Os2IrB6 (Cmcm) was studied in ML-r2SCAN meta-GGA, where its bulk resistivity × electron mean free path equals 17.6 ×10⁻¹⁶ Ω m².
Within ML-r2SCAN meta-GGA, tetragonal Y₂InSn (P4/mmm, #123) is found to have a bulk resistivity × electron mean free path of 16.0 ×10⁻¹⁶ Ω m².
Within ML-r2SCAN meta-GGA, Ba2MgAu3As4 (Pm-3m) is found to have a bulk resistivity × electron mean free path of 27.1 ×10⁻¹⁶ Ω m².
Within ML-r2SCAN meta-GGA, Ni4CuTe (Cmcm) is found to have a bulk resistivity × electron mean free path of 13.6 ×10⁻¹⁶ Ω m².
Y2Hf3Zr2Ni7Sn4 (P-3m1) was studied in ML-r2SCAN meta-GGA, where its bulk resistivity × electron mean free path equals 31.7 ×10⁻¹⁶ Ω m².
Within ML-r2SCAN meta-GGA, tetragonal LaScHf₆ (P4/mmm, #123) is found to have a bulk resistivity × electron mean free path of 13.9 ×10⁻¹⁶ Ω m².
LaCr6In2Cu3Ge7 (P-31m) was studied in ML-r2SCAN meta-GGA, where its bulk resistivity × electron mean free path equals 40.6 ×10⁻¹⁶ Ω m².
Within ML-r2SCAN meta-GGA, monoclinic NdY₂Si₄Rh₆ (P2/m, #10) is found to have a bulk resistivity × electron mean free path of 22.3 ×10⁻¹⁶ Ω m².